Q: What does ML-RPBE give for the (201) Pt15PdFe4 surface (P4/mmm)?
A: The N adsorption energy (RPBE) is 0.45 eV.